compound	space group	theory	result
monoclinic Sr3Y2Al10Ag45	Cm	ML-r2SCAN	Drude plasma frequency 3.81 eV
rhombohedral CaMgSc4S8 (10-14) surface	R3m	ML-r²SCAN+rVV10	VBM depth below vacuum 5.84 eV